# Values estimated by a neural network for possibly hypothetical materials

ML-r²SCAN run on P2Zn in P4_32_12, #96 finished: highest electromechanical coupling constant K² (thickness mode) = 0.0 %